According to ML-r2SCAN, rhombohedral CrN6Sc8 (R-3, rhombohedral) has a resistivity at 300 K of 42.9 μΩ cm.
At the ML-r2SCAN+rVV10 with HSE06 band edges level, the cubic Cu3TaS4(100)/tetragonal PrOI(001) interface (remark: 4f levels left out) shows a valence offset (film less substrate) of 1.58 eV.
At the ML-r2SCAN+U level, a neutral O vacancy in NiAlFeO4 (Pnma) (O-rich) shows a formation energy of 4.63 eV.
At the ML-r2SCAN on a learned potential's paths level, interstitial Cd diffusion in monoclinic CdO8P2Pt (C2/m, monoclinic) (ion charge: 2, path: the easiest) shows a migration barrier of 0.63 eV.
At the ML-r2SCAN level, trigonal sodium hexafluorohafnate (Na2HfF6) (P-31m, trigonal) (remark: without LO-TO splitting) shows a highest zone-center phonon frequency of 559 cm⁻¹.
According to ML-r2SCAN, orthorhombic Al5Au3Co2S15 (Cmce, orthorhombic) has a static dielectric constant of 10.1.
At the ML-r2SCAN level, the (100) surface of Sr2CaFeO3S (P4/nmm) shows a surface energy of 0.88 J/m².
At the ML-r2SCAN+rVV10 level, a neutral Se vacancy in Cu3Al5As2Se6 (I213) (Se-rich) shows a formation energy of 3.36 eV.
According to ML-r2SCAN with HSE06 band edges, a vacant Ni site (Va_Ni) in orthorhombic F4NiZn (Cmc2_1, orthorhombic) (at the chemical potential limit most favorable to the defect) (remark: further charges may be stable) has a formation energy with Fermi level in mid gap of 0.31 eV.
At the ML-r2SCAN level, hexagonal dinickel germanide (Ni2Ge) (P-62m, hexagonal) shows a bulk modulus of 191 GPa.
According to ML-r2SCAN+rVV10, fcc Rh(110) on orthorhombic SiS2(010) (remark: this method failed a lab check) has a work of separation of 1.68 J/m².
At the ML-HSE06 level, KGaTiO4 (I-4) shows a predicted band gap of 5.97 eV.
According to ML-r2SCAN+rVV10, amorphous Ta33Si31Zr24Hf12 oxide (remark: a learned potential made the glass) has a density of 5.63 g/cm³.
According to ML-HSE06, the (100) orthorhombic Ag2S3Si surface (Cmc2_1, orthorhombic) (from the bulk band edges) has an ionization potential of 6.25 eV.
At the ML-r2SCAN+rVV10 level, orthorhombic Er2Se4Sr (Pnma, orthorhombic) shows a shear modulus of 31.8 GPa.
At the ML-r2SCAN+rVV10 with HSE06 band edges level, a film of orthorhombic Cu3Ge(100) on orthorhombic AlGaN2(010) [wurtzite (10-10)] (remark: this method failed a lab check) shows an electron barrier of 2.08 eV.
At the ML-r2SCAN, without spin-orbit coupling, over all directions level, Be3AlN3 (P-31m) shows a mean electron effective mass of 0.62 electron masses.
According to ML-r2SCAN+rVV10 with HSE06 band edges, a film of pyrochlore Bi2Ir2O7(111) on orthorhombic CaSO4(010) (remark: this method failed a lab check) has an electron barrier of 4.08 eV.
According to ML-r2SCAN, a neutral vacant Au site (Va_Au) in orthorhombic AuGa3Ti2 (Imm2, orthorhombic) (Au-rich regime) has a formation energy of 1.43 eV.
According to ML-PBEsol, orthorhombic PPt2Sc2 (Cmmm, orthorhombic) has a formation energy of -1.20 eV per atom.
At the ML-DD-RSH-CAM level, substitutional Li on the Be site (Li_Be) in orthorhombic BeGeN2 (Pna2_1, orthorhombic) (remark: further charges may be stable) shows a transition level above valence band (0/-1) of 1.03 eV.
At the ML-r2SCAN+rVV10 level, a stack of two CrI2O6 monolayers (remark: this method failed a lab check) shows a work of separation of 0.719 J/m².
At the ML-r2SCAN+rVV10 level, amorphous silicon niobium oxynitride (Si0.51Nb0.49O0.834N0.941) (remark: a learned potential made the glass) shows a formation energy of -1.88 eV/atom.
At the ML-r2SCAN level, monoclinic HgIr2Se4 (C2/m, monoclinic) shows a bulk modulus of 45.5 GPa.
At the ML-HSE06 level, the (1-11) surface of TiW3(PO4)6 (P1) (from the bulk band edges) shows an ionization potential of 7.20 eV.
At the ML-r2SCAN with HSE06 band edges level, a V2AlC/3C-SiC(100) Schottky contact (remark: this method failed a lab check) shows an electron barrier of 0.30 eV.
At the ML-r2SCAN+rVV10 with HSE06 band edges level, the columbite CaNb2O6(010)/hexagonal CdSe(10-10) interface shows a valence offset (film less substrate) of -2.63 eV.
At the ML-r2SCAN+rVV10 level, amorphous Al57K24Si15Sr4 oxide (remark: a learned potential made the glass) shows a formation energy of -3.03 eV/atom.
At the ML-r2SCAN level, hexagonal Ba2Ga3In4Rh3 (P-6, hexagonal) shows a plasma frequency of 3.47 eV.
At the ML-r2SCAN level, triclinic Ga2O7Rh2Sr (P1, triclinic) shows a formation energy of -1.78 eV per atom.
At the ML-r2SCAN level, a neutral Cu vacancy in Cu2P7 (C2/m) (Cu-rich) shows a formation energy of 1.10 eV.
At the ML-r2SCAN level, trigonal Mg2O3Zn (P-3c1, trigonal) shows an electronic permittivity by r2SCAN of 3.46.